Estimated by a model fitted to DFT

estimated HSE06 hybrid DFT gives the Si_C–V_Si center in 4H-SiC (remark: shallow levels aren't counted) a transition level above valence band (+3/+2) of 0.02 eV.